Approximate values from a learned model for real and hypothetical materials

Calculations on Ba₄InNbO₈ [Cmmm, no. 65] with ML-r²SCAN yield a frequency of the strongest IR mode of 315 cm-1.

Calculations on La2ZrCu [P4/mmm] with ML-r²SCAN yield an E_coh per atom of 4.31 eV per atom.